According to ML-r2SCAN+rVV10, Li3DyMgBi2Te4 [R3m] (remark: without LO-TO splitting) has a highest zone-center phonon of 349 cm⁻¹.
According to ML-r2SCAN+rVV10, R-3c Fe2O3(0001) on Pm-3m CsPbCl3(100) (remark: this method failed a lab check) has a work of separation of 0.94 J/m².
According to ML-DFT (r2SCAN), intermetallic Zn3Nb15Sn2(001) surface [P-4m2] has a surface energy of 2.03 J/m².
At the ML-DFT (r2SCAN) level, HfIrSi [P-62m] shows a phonon-limited resistivity at 300 K of 95 μΩ cm.
At the ML-r2SCAN, quasi-harmonic to first order level, La2Co2Zn [Pc] shows a mean linear thermal expansion at 300 K by r2SCAN of 13.0 10⁻⁶/K.
According to ML-DFT (r2SCAN), amorphous Al68Ca21Ge11 oxide (remark: a learned potential made the glass) has a static dielectric constant of 9.3.
According to ML-r2SCAN+rVV10 with HSE06 band edges, Fddd TiSi2(010) on P212121 As2O5(101) (remark: this method failed a lab check) has an electron barrier of 0.15 eV.
At the ML-DFT (r2SCAN) level, amorphous P89Hf11 oxynitride with 21% N (remark: a learned potential made the glass) shows a static dielectric constant of 5.94.
According to ML-r2SCAN+rVV10, glassy In14.4Sn10W4.7Ta4.3O66.6 (remark: a learned potential made the glass) has a Young's modulus of 101 GPa.
According to ML-r2SCAN+rVV10, the (100) surface of C16H15FN2Pd [C2/c] has an ionization energy of 4.94 eV.
At the ML-HSE06 on a learned potential's paths level, Re vacancy (V(Re)) diffusion in lithium zirconium rhenium nitride Li16Zr2Re3N15 [Pmmn] (ion charge: 2, path: the easiest) shows a migration barrier of 2.52 eV.
At the ML-r2SCAN+rVV10 level, the scandium selenide Sc5Se8 [C2/m] shows a plasma frequency of 1.93 eV.